Estimates, from a fitted model

Table. ML-estimated bandgap [electron-volts].
Ir1 Nb1 O6 Y1: 0.97
SnBi1.2Lu1.8SbTe7: 0.31
LiK0.08Ag0.92O: 2.41
Cd0.17Hg0.83Se: 0.54
In2 S1 Si1: 1.33
KGaSe1.92Te0.08: 2.47
La3TeCl3O6: 3.98
ZrCd3Se2Cl6 (P21/c): 2.87